Note: every value here is a machine-learned estimate of the named method's result; none was calculated or measured. Some random noise has been added.

Method: ML-estimated DFT-HSE06; property: association energy (neutral pair from neutral constituents, energy released on pairing); structure: the hydrogen-platinum pair (HO–PtSi) in sinoite (N₂OSi₂); value: 4.6 eV.
The predicted E_bind (energy released on pairing) for neutral pair from neutral constituents for the complex formed by oxygen-site phosphorus and oxygen-site antimony in alpha-alumina (R-3c), using ML-estimated DFT-HSE06, is 2.11 eV.
For the Bi_S substitutional defect next to a vacancy on the Mo sublattice in 1L MoS$_{2}$, the neutral-pair binding energy (positive when the pair is more stable than its separate neutral parts) expected from ML-estimated DFT-HSE06 is about 2.4 eV.
The entry for the Cu_{i}-V_{O} associate in rutile O2Sn (P4_2/mnm) records the ML-estimated DFT-HSE06 complex binding energy (positive means attraction) for neutral pair from neutral constituents as 1.4 eV.
